Rough figures, taken from calculations and perturbed at random

We ran approximate hybrid DFT (HSE06) on B on Si's site next to a vacancy of O in HfSiO4 in I41/amd and found that its pair binding energy (> 0 is attractive) for B_Si′ + v_O•• ⇌ (B_Si–v_O)• is 2.69 eV.

When an arsenic–gallium divacancy in CuAu-I ordered InGaAs₂ in P4̄m2 (an ordered alloy) is calculated with approximate hybrid DFT (HSE06) (remark: v_Ga can rearrange into a lower defect), the pair binding energy (> 0 is attractive) for v_As• + v_Ga′ ⇌ (v_As–v_Ga)× is 1.24 eV.

We ran approximate hybrid DFT (HSE06) on a vacancy of O next to interstitial H in HfZrO4 in Pc (an ordered alloy) and found that its pair binding energy (> 0 is attractive) for v_O′′ + Hᵢ′ ⇌ (v_O–Hᵢ)′′′ is 0.25 eV.

We ran approximate hybrid DFT (HSE06) on B on Ga's site next to B on Ga's site in zinc-blende GaAs in F-43m and found that its pair binding energy (> 0 is attractive) for neutral defects is -0.04 eV.

We ran approximate hybrid DFT (HSE06) on a pair made of a missing Ge atom and H at an interstitial site in rutile GeO₂ (remark: v_Ge–H_i can rearrange into a lower defect; v_Ge can rearrange into a lower defect) and found that its pair binding energy (> 0 is attractive) for v_Ge′′′ + Hᵢ• ⇌ (v_Ge–Hᵢ)′′ is 2.77 eV.

We ran approximate hybrid DFT (HSE06) on a pair made of a Ca dopant on an Al site and a Mg dopant on an Al site in AlN and found that its pair binding energy (> 0 is attractive) for Ca_Al× + Mg_Al× ⇌ (Ca_Al–Mg_Al)× is 0.53 eV.

We ran approximate hybrid DFT (HSE06) on a pair made of a Mo dopant on an In site and a Zr dopant on an In site in cubic In₂O₃ and found that its pair binding energy (> 0 is attractive) for Mo_In• + Zr_In• ⇌ (Mo_In–Zr_In)•• is -0.05 eV.

When the divacancy in diamond (C) is calculated with approximate hybrid DFT (HSE06), the pair binding energy (> 0 is attractive) for neutral defects is 3.76 eV.